Estimated by a model fitted to DFT

Compound; Space group; System; Functional; Migration barrier [eV]
ZrO2; P42/nmc; W migration by the interstitial mechanism, tetragonal, charge +3; ML-estimated r²SCAN; 2.02